The H_i defect in BaWTeO5F2 (P2_1/c) (defect formation energy minimized over growth conditions) was studied in ML-r2SCAN with HSE06 band edges (remark: further charges may be stable), where its E_form (E_F at midgap) equals 0.30 eV.
Cs2Rb4Ce2SnTe9 (Cmce) was studied in ML-DFT-HSE06, where its predicted band gap equals 1.07 eV.
Within ML-BEEF-vdW, on RPBE's structures, the (121) surface of ScPdSi (Pnma) is found to have a H adsorption energy (BEEF-vdW) of -0.45 eV.
Within ML-DFT-PBEsol, La2CuAu (Amm2) is found to have an electron-phonon resistivity at 300 K of 53 μΩ cm.
P6_3/mmc BN (0001)/P-3c1 Mg4Nb2O9 (0001) was studied in ML-r2SCAN+rVV10 with HSE06 band edges, where its valence band offset E_v(BN) − E_v(Mg4Nb2O9) equals -0.68 eV.
Within an ML model of a dielectric-dependent hybrid+SOC, the β-Al1.25In0.5Ga0.25O3/β-In0.25Ga1.75O3 heterojunction, coherently strained to (001)-oriented β-Al1.25In0.25Ga0.5O3 (remark: this method failed a lab check) is found to have a conduction band offset E_c(β-In0.25Ga1.75O3) − E_c(β-Al1.25In0.5Ga0.25O3) of -0.58 eV.
Within ML-r2SCAN+rVV10, the (01-12) facet of Ag2CdGeTe4 (R-3m) is found to have a work function φ of 5.15 eV.
The (001) facet of intermetallic CaTaCrPb (C2/m) was studied in an ML model of the study of adsorption in HSE06 (starting from r2SCAN's structures), where its energy of hydrogen adsorption with the Heyd–Scuseria–Ernzerhof (HSE06) functional equals -0.36 eV.
Within ML-r2SCAN+rVV10, R-3m BaGeF6 (01-12) with a Fm-3m Na2O (111) overlayer (remark: this method failed a lab check) is found to have a separation work of 0.38 J m⁻².
R-3m B6P (10-11) covered by Im-3m Ta (100) was studied in ML-r2SCAN+rVV10 with HSE06 band edges (remark: this method failed a lab check), where its n-type Schottky barrier height equals 1.15 eV.
a crystalline Hf3WC4 gate electrode on amorphous ZrO2, interfacial oxygen 2 nm⁻² was studied in ML-DFT-r2SCAN (remark: a learned potential made the glass; this method failed a lab check), where its effective workfunction Φ_eff equals 4.46 eV.
Within ML-r2SCAN+U, the (11-1) facet of magnesium molybdenum oxide (Mg3Mo7O24) (P-1) is found to have an ionisation energy of 8.23 eV.